According to ML-r²SCAN, Cr₂Ni₄Pt₃ (space group No. 12) has an E_f of -0.1 eV per atom.

At the ML-r²SCANh level, Ca3Sc2Ti3O12 (space group Ia-3d) shows a high-frequency dielectric constant ε_∞ of 3.7.

According to ML-PBEsol, Hf₇SnO₁₆ (space group No. 216) has a high-frequency dielectric constant ε_∞ of 5.2.

At the ML model of a dielectric-dependent hybrid with spin–orbit coupling level, LaScO₃/SrSnO₃, coherently strained to (001)-oriented SrSn₀.₂₅Ti₀.₇₅O₃ (remark: this method failed a lab check) shows a barrier height for holes going from LaScO₃ to SrSnO₃ of 0.8 eV.

According to ML-r²SCAN, Li2EuGeS4 (space group I-42m) has an electron band mass of 0.6 m_0.

At the ML-r²SCAN+U and HSE06 level, MgMo3F20 (space group P21/c) shows a high-frequency dielectric constant ε_∞ of 2.3.

According to ML-HSE06 with spin–orbit coupling, In₀.₈₁₂₅Ga₀.₁₈₇₅As₀.₇₅P₀.₂₅/Al₀.₈₁₂₅In₀.₁₈₇₅As, coherently strained to (001)-oriented InP (remark: this method failed a lab check) has a barrier height for electrons going from In₀.₈₁₂₅Ga₀.₁₈₇₅As₀.₇₅P₀.₂₅ to In₀.₁₈₇₅Al₀.₈₁₂₅As of 0.8 eV.

According to ML-HSE06 with spin–orbit coupling, Ge0.90625Sn0.09375/Si0.46875Ge0.53125 on Ge(001) (remark: this method failed a lab check) has a barrier height for holes going from Ge₀.₉₀₆₂₅Sn₀.₀₉₃₇₅ to Si₀.₄₆₈₇₅Ge₀.₅₃₁₂₅ of 0.5 eV.

According to ML-r²SCAN+rVV10, the interface between Cd(0001) and AlF₃(01−12) (remark: this method failed a lab check) has a work of separation of 0.3 J/m².

According to ML-r²SCAN, La3In3Pd10Au (space group R3m) has a modulus of rigidity of 35 GPa.

At the ML-r²SCAN+U level, CsCrV₂O₇ (space group No. 14) shows an electron band mass of 6 m_0.

At the ML-r²SCAN level, a neutral Pb vacancy in Y10Hf5ZnAg2Pb9 (space group P63/mcm) (Pb-rich) shows an E_f of 3.2 eV.